Predictions of a model fitted to DFT for materials that may not exist.

[an ML model of a dielectric-dependent hybrid + SOC] β-(AlxIn1−x)2O3 (x = 0.75)–β-AlGaO3 heterointerface (substrate: β-In0.5Ga1.5O3(010)) (remark: this method failed a lab check): conduction band offset of β-AlGaO3 with respect to β-Al1.5In0.5O3 = 0.11 eV
[an ML model of a dielectric-dependent hybrid + SOC] NaSbO3–CaSnxGe1−xO3 (x = 0.5) heterointerface (substrate: NaTaO3(001)) (remark: this method failed a lab check): conduction band offset of CaSn0.5Ge0.5O3 with respect to NaSbO3 = 1.54 eV
[an ML model of a dielectric-dependent hybrid + SOC] PbHfO3–SrxPb1−xZrO3 (x = 0.5) heterointerface (substrate: BaSn0.5Ti0.5O3(001)) (remark: this method failed a lab check): conduction band offset of Sr0.5Pb0.5ZrO3 with respect to PbHfO3 = 1.08 eV
[an ML model of a dielectric-dependent hybrid + SOC] PbTiO3–AgTaO3 heterointerface (substrate: GdScO3(001)) (remark: this method failed a lab check): conduction band offset of AgTaO3 with respect to PbTiO3 = 0.37 eV
[an ML model of a dielectric-dependent hybrid + SOC] KTaO3/SrHf0.75Sn0.25O3 on NdScO3(001) (remark: this method failed a lab check): conduction band offset of SrHf0.75Sn0.25O3 with respect to KTaO3 = 2.62 eV
[an ML model of a dielectric-dependent hybrid + SOC] β-Al1.25In0.25Ga0.5O3–β-AlInxGa1−xO3 (x = 0.25) heterointerface (substrate: β-Sc0.5In1.5O3(001)) (remark: this method failed a lab check): conduction band offset of β-AlIn0.25Ga0.75O3 with respect to β-Al1.25In0.25Ga0.5O3 = -0.12 eV
[an ML model of a dielectric-dependent hybrid + SOC] La0.5Bi0.5Al0.75Sc0.25O3/PbGeO3 on NdGaO3(001) (remark: this method failed a lab check): conduction band offset of PbGeO3 with respect to La0.5Bi0.5Al0.75Sc0.25O3 = -2.75 eV
[an ML model of a dielectric-dependent hybrid + SOC] LaScO3–SrHfO3 heterointerface (substrate: NdScO3(001)) (remark: this method failed a lab check): conduction band offset of SrHfO3 with respect to LaScO3 = -0.38 eV
[an ML model of a dielectric-dependent hybrid + SOC] BaTiO3/LaAl0.5Lu0.5O3 on KTaO3(001) (remark: this method failed a lab check): conduction band offset of LaAl0.5Lu0.5O3 with respect to BaTiO3 = 3.35 eV
[an ML model of a dielectric-dependent hybrid + SOC] β-(AlxIn1−x)2O3 (x = 0.75)–β-Al0.25In0.25Ga1.5O3 heterointerface (substrate: β-Ga2O3(001)) (remark: this method failed a lab check): conduction band offset of β-Al0.25In0.25Ga1.5O3 with respect to β-Al1.5In0.5O3 = -0.77 eV
[an ML model of a dielectric-dependent hybrid + SOC] Sr0.5Ca0.5TiO3/KTaO3 on Ba0.5Pb0.5TiO3(001) (remark: this method failed a lab check): conduction band offset of KTaO3 with respect to Sr0.5Ca0.5TiO3 = -0.14 eV
[an ML model of a dielectric-dependent hybrid + SOC] NaTaO3–KTaO3 heterointerface (substrate: BiScO3(001)) (remark: this method failed a lab check): conduction band offset of KTaO3 with respect to NaTaO3 = -0.33 eV
[an ML model of a dielectric-dependent hybrid + SOC] PbSn0.75Ti0.25O3/KNbO3 on KNbO3(001) (remark: this method failed a lab check): conduction band offset of KNbO3 with respect to PbSn0.75Ti0.25O3 = -1.04 eV
[an ML model of a dielectric-dependent hybrid + SOC] β-(InxGa1−x)2O3 (x = 0.125)–β-Al0.25In0.25Ga1.5O3 heterointerface (substrate: β-Al0.25In0.25Ga1.5O3(010)) (remark: this method failed a lab check): conduction band offset of β-Al0.25In0.25Ga1.5O3 with respect to β-In0.25Ga1.75O3 = 0.21 eV
[an ML model of a dielectric-dependent hybrid + SOC] Ca0.5Pb0.5Zr0.5Ge0.5O3–BaxCa1−xGeO3 (x = 0.5) heterointerface (substrate: PbSnO3(001)) (remark: this method failed a lab check): conduction band offset of Ba0.5Ca0.5GeO3 with respect to Ca0.5Pb0.5Zr0.5Ge0.5O3 = -3.32 eV
[an ML model of a dielectric-dependent hybrid + SOC] LaScO3–KNbxSb1−xO3 (x = 0.25) heterointerface (substrate: Ba0.5Pb0.5TiO3(001)) (remark: this method failed a lab check): conduction band offset of KNb0.25Sb0.75O3 with respect to LaScO3 = -3.63 eV
[an ML model of a dielectric-dependent hybrid + SOC] LaSc0.25Y0.75O3/LaAl0.5Y0.5O3 on BiSc0.25In0.75O3(001) (remark: this method failed a lab check): conduction band offset of LaAl0.5Y0.5O3 with respect to LaSc0.25Y0.75O3 = -0.19 eV
[an ML model of a dielectric-dependent hybrid + SOC] KxAg1−xNbO3 (x = 0.5)–NaSbO3 heterointerface (substrate: KTaO3(001)) (remark: this method failed a lab check): conduction band offset of NaSbO3 with respect to K0.5Ag0.5NbO3 = -0.78 eV
[an ML model of a dielectric-dependent hybrid + SOC] LaxY1−xGaO3 (x = 0.5)–CaSnxGe1−xO3 (x = 0.5) heterointerface (substrate: NdGaO3(001)) (remark: this method failed a lab check): conduction band offset of CaSn0.5Ge0.5O3 with respect to La0.5Y0.5GaO3 = -1.69 eV
[an ML model of a dielectric-dependent hybrid + SOC] β-(InxGa1−x)2O3 (x = 0.125)–β-Al1.25In0.5Ga0.25O3 heterointerface (substrate: β-Al0.75In0.5Ga0.75O3(−201)) (remark: this method failed a lab check): conduction band offset of β-Al1.25In0.5Ga0.25O3 with respect to β-In0.25Ga1.75O3 = 0.70 eV
[an ML model of a dielectric-dependent hybrid + SOC] PbHfO3–KNbO3 heterointerface (substrate: NaNbO3(001)) (remark: this method failed a lab check): conduction band offset of KNbO3 with respect to PbHfO3 = -0.98 eV
[an ML model of a dielectric-dependent hybrid + SOC] KNbO3–BaZrO3 heterointerface (substrate: BaSnO3(001)) (remark: this method failed a lab check): conduction band offset of BaZrO3 with respect to KNbO3 = 2.08 eV
[an ML model of a dielectric-dependent hybrid + SOC] LaAlxIn1−xO3 (x = 0.5)–KTaxNb1−xO3 (x = 0.75) heterointerface (substrate: SrHf0.25Ti0.75O3(001)) (remark: this method failed a lab check): conduction band offset of KTa0.75Nb0.25O3 with respect to LaAl0.5In0.5O3 = -2.88 eV
[an ML model of a dielectric-dependent hybrid + SOC] β-Al0.5In0.25Ga1.25O3–β-(AlxGa1−x)2O3 (x = 0.75) heterointerface (substrate: β-AlIn0.5Ga0.5O3(010)) (remark: this method failed a lab check): conduction band offset of β-Al1.5Ga0.5O3 with respect to β-Al0.5In0.25Ga1.25O3 = 1.17 eV